Neural-network predictions for possibly hypothetical materials:

formula & space group & case & theory & remark & result \\
\hline
Ge/Si₀.₉₆₈₇₅Sn₀.₀₃₁₂₅ heterojunction on Si₀.₇₅Ge₀.₂₅(001) & - & - & ML-HSE06 with spin–orbit coupling & this method failed a lab check & conduction band offset Ec(Si₀.₉₆₈₇₅Sn₀.₀₃₁₂₅) − Ec(Ge) -0.49 eV \\
AlBe–Al₂O₃ interface & - & - & ML-r2SCAN meta-GGA & a learned potential made the glass; this method failed a lab check & effective work function (EWF) 3.61 eV \\
Sr3Ir on amorphous HfSiO4 & - & - & ML-r2SCAN meta-GGA & a learned potential made the glass & work of separation with slabs frozen at the interface geometry 2.27 J/m2 \\
Mn₅Cu₅Ir₁₂ & No. 65 & (001) facet & ML-RPBE & - & RPBE adsorption energy of N -0.36 eV \\